Estimates, from a fitted model

In contrast, BiEuO23V8 has an ML-estimated band gap of 2.19 eV.
# room-temperature ML-estimated bandgap for Ge0.25Sn0.75O2
value = '4.51 electron-volts'